Rough figures, taken from calculations and perturbed at random

| compound | system | functional | remark | stabilization energy of the pair in C_O(-1) + C_O(0) → C_O–C_O(-1) [eV] |
|---|---|---|---|---|
| ferroelectric orthorhombic HfO2 | single C atom replacing O in the first coordination shell of one C atom in place of a host O atom | approximate HSE06 | a level of C_O–C_O may be missing | 3.8 |